Neural-network predictions for materials that may not exist:

With ML-r2SCAN meta-GGA, we obtain for Tb₁₀Ga₃Tc₁₅Au₂ (P4/mmm) an inverse volume compressibility of 129 GPa.